crystal	symmetry	theory	gap slope with pressure [meV/GPa]
Ca2AuO3Br	P4/nmm	ML-r2SCAN+U+rVV10	-21
Y3InS6	P21/m	ML-r2SCAN+rVV10	-15
BaLuCo4O7	Cmc21	ML-r2SCAN+U	-17
Ba5Mg2O9(O2)	C2	ML-r²SCAN	8
Pb2LuTaO6	R3	ML-r2SCAN+rVV10	-34
CaTl2PdF6	C2/m	ML-r²SCAN	-21
Ca4SeS3	P2/c	ML-r2SCAN+rVV10	-39
NaAsF6	Ia-3	ML-r²SCAN	53
Mg10ZnCoO12	P2/c	ML-r²SCAN	-5
CaNiSc4O8	R3m	ML-r2SCAN+U	-3
VF3·3H2O	R3m	ML-r2SCAN+U	-6
Ba12MoW3O24	R-3	ML-r²SCAN	-1
K3TlO8	Immm	ML-r²SCAN	24
TlNbAl2O6	Pna21	ML-r²SCAN	-15
Hf3ZrAu4O12	R-3	ML-r²SCAN	5
Tl3IrF6	Immm	ML-r²SCAN	-9